Surrogate-model predictions

compound  functional  remark  work of separation W_sep [J/m^2]
TmAu(110) (Pm-3m)/Bi(01-12) (R-3m) interface  ML-estimated r2SCAN+rVV10  -  1.65
BiGaO3(001) (Pcca)/Bi2TeO6(010) (Cmce) interface  ML-estimated r2SCAN+rVV10  -  1.58
RuO2(101) (P42/mnm)/Ta3B2(111) (P4/mbm) interface  ML-estimated r2SCAN+rVV10  -  4.63
La2O3(0001) (P-3m1)/ThOS(001) (P4/nmm) interface  ML-estimated r2SCAN+rVV10  -  0.67
Rh(110) (Fm-3m)/LaCd(100) (Pm-3m) interface  ML-estimated r2SCAN+rVV10  -  4.73
YGe(010) (Cmcm)/Ru(0001) (P63/mmc) interface  ML-estimated r2SCAN+rVV10  -  3.52
Ni3Se2(10-11) (R32)/TaC(100) (Fm-3m) interface  ML-estimated r2SCAN+rVV10  -  1.32
Al-terminated V2AlC(0001)/Os(0001) interface  ML-estimated r2SCAN+rVV10  this method has passed no lab check, and failed one on pairs that react  4.65
MgB2(10-11) (P6/mmm)/CdZnTe2(100) (P-4m2) [zincblende (110)] interface  ML-estimated r2SCAN+rVV10  this method failed a lab check: work of separation  0.88
Cu2CdGeS4(010) (Pmn21)/Ar(111) (Fm-3m) interface  ML-estimated r2SCAN+rVV10  -  0.15
YPd3(110) (Pm-3m)/LaGaO3(100) (Pnma) interface  ML-estimated r2SCAN+rVV10  this method failed a lab check: work of separation  2.17
Co2MnAl(111) (Fm-3m)/NbAu2(10-10) (P6/mmm) interface  ML-estimated r2SCAN+rVV10  -  4.69
4H-type SiC(11−20)/NiAl(110) interface  ML-estimated r2SCAN+rVV10  this method failed its lab check  2.38
Au(100) (Fm-3m)/GaP(110) (F-43m) interface  ML-estimated r2SCAN+rVV10  this method failed a lab check: work of separation  1.52
Rh(111) (Fm-3m)/NbB2(11-20) (P6/mmm) interface  ML-estimated r2SCAN+rVV10  -  4.92
VP(10-10) (P63/mmc)/LaSn3(110) (Pm-3m) interface  ML-estimated r2SCAN+rVV10  -  1.47
Ta2GaC(0001) (P63/mmc)/CuGaSe2(101) (I-42d) interface  ML-estimated r2SCAN+rVV10  this method failed a lab check: work of separation  2.82
P-6m2 WC(10-10) on P63/mmc Zr(10-11)  ML-estimated r2SCAN+rVV10  -  5.25
Mn2Au(001) (I4/mmm)/Cs(100) (Im-3m) interface  ML-estimated r2SCAN+rVV10  -  0.87
PtSi(100) (Pnma)/Ba2PbO4(112) (I4/mmm) interface  ML-estimated r2SCAN+rVV10  this method failed a lab check: work of separation  3.15
Co2MnGa(110) (Fm-3m)/HfSiO4(101) (I41/amd) interface  ML-estimated r2SCAN+rVV10  this method failed a lab check: work of separation  1.29
LaRu2(110) (Fd-3m)/Hf5Ge3(10-10) (P63/mcm) interface  ML-estimated r2SCAN+rVV10  -  4.94
Pt5Se4(001) (P21/c)/Zr5Si3(10-10) (P63/mcm) interface  ML-estimated r2SCAN+rVV10  -  3.27
TaIr3(110) (Pm-3m)/Ga2Se3(010) (Cc) interface  ML-estimated r2SCAN+rVV10  this method failed a lab check: work of separation  2.57